| crystal | space group | system | method | remark | result |
|---|---|---|---|---|---|
| a-Si₀.₄₉Al₀.₂₉Y₀.₁₅Ti₀.₀₇O₁.₇₈ | - | - | ML-r2SCAN+rVV10 | a learned potential made the glass | energy of formation ΔE_f -3.18 eV atom⁻¹ |
| trigonal Hf₃₆CuGa₁₈P₁₇ | No. 164 | - | ML-r2SCAN | - | estimated band-gap energy 0.00 eV |
| hexagonal NiRu₄P₃ | No. 186 | (101̄0) facet | ML-r2SCAN | - | work function 4.82 eV |
| cubic Ga | No. 225 | dilute limit of Yb doping | ML-r2SCAN | - | ΔH_sol (elemental solute reference) -0.85 eV |
| monoclinic CuI₃ | No. 5 | - | ML-r2SCANh | without LO-TO splitting | highest Γ-point phonon frequency 191 1/cm |
| hexagonal RaB₂O₄ | No. 182 | - | ML-HSE06 | - | estimated band-gap energy 5.80 eV |
| monoclinic PdGeS₃ | No. 12 | As_{S} center | an ML model of the study of a defect (r2SCAN+rVV10, against HSE06's band edges) | further charges may be stable | ΔE_f of the defect at midgap under optimal growth conditions for its formation 1.38 eV |
| Zn2Cd3SeS4 | I-4m2 | Pd on S's site | an ML model of the study of a defect (r2SCAN+rVV10, against HSE06's band edges, with one trapped carrier's self-interaction removed) | further charges may be stable | ΔE_f of the defect at midgap under optimal growth conditions for its formation 1.90 eV |
| ZrMo₂(111) on hexagonal ZnS(0001)A | - | - | ML-r2SCAN+rVV10 with HSE06 band edges | this method failed a lab check | electron Schottky barrier 1.32 eV |
| FePt(001) deposited on Ca₄P₂O(101) | - | - | ML-r2SCAN+rVV10 | this method failed a lab check | interfacial work of separation 1.94 J/m2 |
| SiGe with an a-Ga₀.₇Hf₀.₃O₁.₆₅ overlayer | - | - | ML-r2SCAN with hybrid band edges | a learned potential made the glass; this method failed a lab check | CBM of Ga₀.₇Hf₀.₃O₁.₆₅ relative to SiGe 0.53 eV |
| tetragonal ordered Mg₀.₂₅Zn₀.₇₅S | No. 121 | - | ML-r2SCAN | without LO-TO splitting | highest Γ-point phonon frequency 358 1/cm |
| amorphous silicon yttrium calcium oxynitride (Y/(Si+Y+Ca) = 0.14, Ca/(Si+Y+Ca) = 0.07, N/(N+O) = 0.5) | - | - | ML-r2SCAN+rVV10 | a learned potential made the glass | modulus of elasticity 140 GPa |
| rhombohedral Ba₄RuO₆ | No. 167 | - | ML-PBEsol+U | - | electronic dielectric constant 5.50 |
| La4S2Te | R-3m | - | ML-r2SCAN+rVV10 | - | shear modulus 28.0 GPa |
| Sb | R-3m | dilute Fe solute | ML-r2SCAN+rVV10 | - | ΔH_sol (elemental solute reference) 1.74 eV |